Rough figures, taken from calculations and perturbed at random.

The approximate r²SCAN+rVV10 interfacial work of separation for a Zn (0001)/LaB₆ (111) (calcium hexaboride structure) stack is about 0.96 J/m^2.
We consider a Pb (001)/B-terminated Mo₂B (001) (CuAl2 structure) stack, for which the approximate r²SCAN+rVV10 interfacial work of separation is 2.08 J/m^2.
Turning to In(101) on LiF(001) (rock salt structure) (remark: this method failed a lab check: a work of adhesion's change between two substrates), the approximate r²SCAN+rVV10 interfacial work of separation amounts to 0.47 J/m^2.
For P63/mmc Sm(0001) on I4122 CdAs2(100) (remark: this method failed a lab check: work of separation), we find the approximate r²SCAN+rVV10 interfacial work of separation to be 5.0 J/m^2.
Note on SnO₂ (100) [P4₂/mnm] on top of CaSnO₃ (001) [Pnma]: interfacial work of separation with approximate r²SCAN+rVV10 is about 2.51 J/m^2.
In this work, the interfacial work of separation for FeAs₂ (010) [Pnnm] on top of CsCuO (110) [Cmcm] at the approximate r²SCAN+rVV10 level is about 0.18 J/m^2.
In this work, the interfacial work of separation for Si (100) [Fd3̄m] on top of GaSb (100) [F4̄3m] at the approximate r²SCAN+rVV10 level is 0.96 J/m^2.
For a system consisting of an Ag (111)/Si₃N₄ (101̄0) (α-silicon nitride structure) stack (remark: this method failed its lab check), the approximate r²SCAN+rVV10 interfacial work of separation is about 1.2 J/m^2.
Checked the approximate r²SCAN+rVV10 interfacial work of separation for BaNb₇O₉ (001) [P4/mmm] on top of Cu₂HgSiSe₄ (010) [Pmn2₁] (remark: this method failed a lab check: work of separation) and got about 1.1 J/m^2.
